In0.5Al0.0625Ga0.4375As0.75P0.25/Cd0.6875Mg0.3125S0.75Te0.25 on InP(001) by ML-HSE06+SOC (remark: this method failed a lab check) -> band offset CBM(Cd0.6875Mg0.3125S0.75Te0.25) − CBM(In0.5Al0.0625Ga0.4375As0.75P0.25) 0.2 eV
LiScHfSe4(110) slab (P4122, tetragonal) by ML-r2SCAN -> ionization energy 5.9 eV
melt-quenched amorphous La-Al-Zr-Y-O-N (cation ratio La:Al:Zr:Y = 37:34:17:12, N/(N+O) = 0.28) by ML-r2SCAN+rVV10 (remark: a learned potential made the glass) -> E 103 GPa
BP(001)/CuZn interface by ML-r2SCAN -> specific interfacial energy 1.3 J/m^2
Ti4V15Cr4Mo9 (P4/mmm, tetragonal) by ML-r2SCAN -> modulus of rigidity 49 GPa
Ba30SiSe32 (P-43m) by ML-r2SCAN+rVV10 -> estimated bandgap 2.0 eV
tetragonal Cu2HgGeS4(110) on top of tetragonal Sr4As2O(110) by ML-r2SCAN+rVV10 (remark: this method failed a lab check) -> work of interfacial separation 1.2 J/m^2
Hf3NbCo6Re2 (P63/mmc, hexagonal) by ML-r2SCAN -> bulk modulus B 208 GPa
melt-quenched amorphous AlNbHfTiOx (Al:Nb:Hf:Ti = 54:31:12:3) by ML-r2SCAN+rVV10 (remark: a learned potential made the glass) -> E 127 GPa
Zr4AlCuP2Pd5S9 (R3m, rhombohedral) by ML-r2SCAN -> Drude plasma frequency 1.9 eV
BeCdSeS (R3m, rhombohedral) by ML-r2SCAN+rVV10 -> mh* 0.6 m_0
K3NaLi6Fe2O8 (R-3c, rhombohedral), neutral V(O), O-rich limit by ML-r2SCAN+U -> E_f 5.1 eV